Machine-learning estimates, not calculations

[ML-r2SCAN+rVV10] full-Heusler Co2FeAl(100)/cubic Co2MnGa(111) interface: work of separation (WoS) = 5 J/m^2
[ML-r2SCAN+rVV10] Ru(0001) on MgF2(100) (rutile structure) (remark: this method failed a lab check: a work of adhesion's change between two substrates): interfacial cleavage energy = 0.5 J/m^2
[ML-r2SCAN+rVV10] P-3m1 TiSe2(0001) on P213 CoSi(111): work of separation (WoS) = 1.9 J/m^2
[ML-r2SCAN+rVV10] NiAs-type RhTe(10-11)/M-GdNbO4(010) interface (remark: this method failed a lab check: work of separation): work of separation (WoS) = 0.6 J/m^2
[ML-r2SCAN+rVV10] rhombohedral Ge4As2Te7(0001)/orthorhombic Ba2ZnSb2(010) interface: work of separation (WoS) = 0.5 J/m^2
[ML-r2SCAN+rVV10] face-centered cubic Pt(111)/orthorhombic YGe(111) interface: work of separation (WoS) = 3.7 J/m^2
[ML-r2SCAN+rVV10] Pm-3m LaB6(111) on R-3 MgTiO3(0001) (remark: this method failed a lab check: work of separation): work of separation (WoS) = 0.9 J/m^2
[ML-r2SCAN+rVV10] I4/mcm Ta5Si3(110) on R-3 Mo3Te4(01-12): work of separation (WoS) = 2.3 J/m^2
[ML-r2SCAN+rVV10] Fd-3m ScNi2(111) on Im-3m Na(110): work of separation (WoS) = 1.4 J/m^2
[ML-r2SCAN+rVV10] cubic TaN(100)/trigonal IrGe4(10-11) interface: work of separation (WoS) = 2 J/m^2
[ML-r2SCAN+rVV10] orthorhombic PtSi(101)/tetragonal CoPt(100) interface: work of separation (WoS) = 3.8 J/m^2
[ML-r2SCAN+rVV10] matlockite-type BaHBr(001)/cubic InSb(100) interface: work of separation (WoS) = 0.5 J/m^2
[ML-r2SCAN+rVV10] NaCl-type InTe(110)/monoclinic ZrSe3(001) interface (remark: this method failed a lab check: work of separation): work of separation (WoS) = 0.3 J/m^2
[ML-r2SCAN+rVV10] body-centered cubic K(111)/hexagonal Sr(0001) interface: work of separation (WoS) = 0.4 J/m^2
[ML-r2SCAN+rVV10] full-Heusler Co2MnAl(111)/cubic K2PdCl6(111) interface (remark: this method failed a lab check: work of separation): work of separation (WoS) = 2.1 J/m^2
[ML-r2SCAN+rVV10] monoclinic MoO2(100)/hexagonal BeO(0001)B interface (remark: this method failed a lab check: work of separation): work of separation (WoS) = 1.3 J/m^2
[ML-r2SCAN+rVV10] tetragonal ScVO4(101)/tetragonal BaAu2O4(112) interface: work of separation (WoS) = 1.4 J/m^2
[ML-r2SCAN+rVV10] rhombohedral Y2C(0001)/cubic ErNiSb(110) interface (remark: this method failed a lab check: work of separation): work of separation (WoS) = 2.2 J/m^2
[ML-r2SCAN+rVV10] B2 NdHg(100)/cubic YB12(100) interface: work of separation (WoS) = 3.3 J/m^2
[ML-r2SCAN+rVV10] tetragonal Ni3P(101)/cubic HfRu(110) interface: work of separation (WoS) = 4.2 J/m^2
[ML-r2SCAN+rVV10] Pnma MoO3(100) on Fm-3m LiF(100): work of separation (WoS) = 0.1 J/m^2
[ML-r2SCAN+rVV10] monoclinic Pt3Si(110)/body-centered cubic Nb(111) interface: work of separation (WoS) = 4.8 J/m^2
[ML-r2SCAN+rVV10] NiAs-type RhTe(10-10)/cubic TiRu(110) interface: work of separation (WoS) = 2.9 J/m^2
[ML-r2SCAN+rVV10] cubic SrHg(111)/rhombohedral LiCoO2(0001) interface (remark: this method failed a lab check: work of separation): work of separation (WoS) = 1.5 J/m^2
[ML-r2SCAN+rVV10] rhombohedral Bi(01-12)/tetragonal ZnF2(100) interface (remark: this method failed a lab check: work of separation): work of separation (WoS) = 0.3 J/m^2
[ML-r2SCAN+rVV10] Tl(0001) on Al-ended Ti2AlN(0001) (211 MAX structure) (remark: this method has passed no lab check, and failed one on pairs that react): interfacial cleavage energy = 1.2 J/m^2
[ML-r2SCAN+rVV10] cubic V3Ge(111)/bct In(101) interface: work of separation (WoS) = 2.8 J/m^2
[ML-r2SCAN+rVV10] interface between Pd(111) and MgCO3(10−14) (calcite type) (remark: this method failed a lab check: a work of adhesion's change between two substrates): interfacial cleavage energy = 0.7 J/m^2
[ML-r2SCAN+rVV10] cubic ThO2(111)/rhombohedral RbLuSe2(11-20) interface: work of separation (WoS) = 0.8 J/m^2
[ML-r2SCAN+rVV10] face-centered cubic Au(110)/CsCl-type TiTc(110) interface: work of separation (WoS) = 3.3 J/m^2
[ML-r2SCAN+rVV10] δ-TaNi3(010)/hexagonal Mg(10-10) interface: work of separation (WoS) = 3.4 J/m^2
[ML-r2SCAN+rVV10] Pnma IrGe(101) on Pm-3m HfRu(100): work of separation (WoS) = 4.7 J/m^2